Machine-learning estimates, not calculations

* monoclinic ordered Hf0.5Zr0.5O2 (Pc, No. 7), Mg-As pair (MgHf–AsHf), compositionally ordered alloy: ML-predicted HSE06 (remark: shallow levels aren't counted) transition level below conduction band (-3/-5) 0.52 eV
* zinc-blende AlAs (F-43m, No. 216), diffusion of interstitial Sn, q=0: surrogate r2SCAN migration barrier 1.15 eV
* α-Al2O3 (R-3c, No. 167), Sb-P pair (SbAl–PAl): estimated HSE06 binding energy (positive if they attract) (between neutral defects) 1.29 eV
* wurtzite OZn, vacancy-Be pair (VZn–BeZn): ML-predicted HSE06 (remark: shallow levels aren't counted) transition level above valence band (-1/-2) 1.38 eV
* zinc-blende AsGa, Mn-Ta pair (Mn_i–Ta_Ga): ML-estimated HSE06 (remark: shallow levels aren't counted) transition level above valence band (+1/0) 0.98 eV
* zircon-type HfO4Si (I4_1/amd, No. 141), diffusion of interstitial Ga, q=-1: ML-predicted r2SCAN migration barrier 0.44 eV
* alpha-quartz O2Si, Na-Ca pair (NaSi–CaSi): ML-HSE06 binding energy (positive if they attract) (Ca_Si(0) + Na_Si(-1) → Ca_Si–Na_Si(-1)) 3.74 eV
* diamond-cubic Ge (Fd-3m, No. 227), Zn-Fe pair (ZnGe–FeGe): ML-estimated HSE06 binding energy (positive if they attract) (Fe_Ge(0) + Zn_Ge(-2) + h⁺ → Fe_Ge–Zn_Ge(-1)) 0.36 eV
* 2H-MoS2 (P63/mmc), Te on S's site next to interstitial O: estimated HSE06 binding energy (positive if they attract) (Te_S(0) + O_i(0) → Te_S–O_i(0)) -0.09 eV
* o-HfO2 (Pca2_1, No. 29), Lu-C pair (LuHf–CO): ML-estimated HSE06 binding energy (positive if they attract) (C_O(+2) + Lu_Hf(-1) → C_O–Lu_Hf(+1)) 0.6 eV
* baddeleyite (O2Zr), Fe-Li pair (Fe_i–Li_Zr): ML-HSE06 (remark: shallow levels aren't counted) transition level above valence band (-2/-3) 4.63 eV
* cubic diamond (C), Ni-Y pair (Ni_i–Y_C): ML-estimated HSE06 (remark: shallow levels aren't counted) transition level above valence band (+1/0) 2 eV
* zinc-blende CSi, Cu-B pair (Cu_i–B_C): ML-HSE06 binding energy (positive if they attract) (between neutral defects) 2.79 eV
* rock-salt MgO, Zn-Al pair (ZnMg–AlMg): ML-predicted HSE06 binding energy (positive if they attract) (between neutral defects) 0.72 eV
* zircon-type O4SiZr, Cu-C pair (Cu_i–C_Zr): ML-estimated HSE06 (remark: shallow levels aren't counted) transition level above valence band (-3/-4) 6.26 eV
* tetragonal O3SrTi (I4/mcm, No. 140), diffusion of the N_O-Vac_O complex, q=-1: ML-estimated r2SCAN migration barrier 2.37 eV